Predictions of a model fitted to DFT (not first-principles results)

ML-r2SCAN meta-GGA run on amorphous As57Ta43 oxynitride with 35% N (remark: a learned potential made the glass) finished: estimated band gap including tail states = 2.33 eV
ML-r2SCAN meta-GGA run on La0.53Y0.28Al0.19O1.5 glass (remark: a learned potential made the glass) finished: estimated band gap including tail states = 3.95 eV
ML-r2SCAN meta-GGA run on Si0.58La0.42O1.79 glass (remark: a learned potential made the glass) finished: estimated band gap including tail states = 4.57 eV
ML-r2SCAN+D3 run on amorphous Sb23Si8Se69 (remark: a learned potential made the glass) finished: estimated energy gap excluding band tails = 1.36 eV
ML-HSE06 hybrid DFT run on Si0.46Sc0.27Mg0.27OxNy glass (N/(N+O) = 0.17) (remark: a learned potential made the glass) finished: estimated band gap including tail states = 4.49 eV
ML-r2SCAN+D3 run on Ge5S89Si6 glass (remark: a learned potential made the glass) finished: estimated energy gap excluding band tails = 2.55 eV
ML-HSE06 hybrid DFT run on Si0.61Ti0.39OxNy glass (N/(N+O) = 0.37) (remark: a learned potential made the glass) finished: estimated band gap including tail states = 2.93 eV
ML-HSE06 hybrid DFT run on Ta0.78Ga0.22O2.28 glass (remark: a learned potential made the glass) finished: estimated band gap including tail states = 4.60 eV
ML-r2SCAN meta-GGA run on Sr0.57Si0.22Ta0.21O1.535 glass (remark: a learned potential made the glass) finished: estimated band gap including tail states = 4.04 eV
ML-HSE06 hybrid DFT run on Al0.32Ta0.31Y0.23Si0.14O1.88 glass (remark: a learned potential made the glass) finished: estimated band gap including tail states = 5.11 eV
ML-r2SCAN+D3 run on Ge52S20Se28 glass (remark: a learned potential made the glass) finished: estimated energy gap excluding band tails = 1.49 eV
ML-r2SCAN meta-GGA run on Al0.41Y0.38Si0.21O1.605 glass (remark: a learned potential made the glass) finished: estimated band gap including tail states = 4.44 eV
ML-r2SCAN+D3 run on Ge19S31Se21Si29 glass (remark: a learned potential made the glass) finished: estimated energy gap excluding band tails = 1.93 eV
ML-HSE06 hybrid DFT run on amorphous Si39Mg38Ta13Ti10 oxide (remark: a learned potential made the glass) finished: estimated band gap including tail states = 4.66 eV
ML-HSE06 hybrid DFT run on Ga10Ge4Se86 glass (remark: a learned potential made the glass) finished: estimated energy gap excluding band tails = 1.99 eV
ML-HSE06 hybrid DFT run on a-Al₂O₃-La₂O₃-SiO₂ (molar ratio 40:33.9:26.1) (remark: a learned potential made the glass) finished: estimated band gap including tail states = 5.39 eV